Machine-learning estimates for materials that may not exist (not first-principles results).

[ML-r2SCAN+rVV10] bilayer LiPH2O2 (remark: this method failed a lab check): interfacial work of separation = 0.153 J/m^2
[an ML model of a dielectric-dependent hybrid + SOC] BaGe0.25Ti0.75O3/BiScO3 interface on LSAT(001) (remark: this method failed a lab check): ΔEv (first layer relative to the second layer) = -0.99 eV
[ML-r2SCAN and r2SCAN+rVV10] AuAsS in Pca2_1: total (electronic + ionic) dielectric constant = 16.1
[ML-HSE06] Ca3TiSiO7 in P-1: estimated electronic band gap = 4.66 eV
[ML-PBEsol] Co4Y2LuCaC4 in P-42m: shear modulus = 55 GPa
[ML-r2SCAN] Sr3Se2O9 in P6_3/mmc: estimated electronic band gap = 2.57 eV
[ML-r2SCAN] Pt4NaGe2 in P4_2/mnm: shear modulus = 46.8 GPa
[ML-r2SCAN] Tl in Ru at 400 K: GB segregation free energy = -0.99 eV